ML estimates for known or invented materials

ML-DFT-r2SCAN run on InAlAsO₆ [P-31c] finished: interband ε2 (5 eV) = 1.0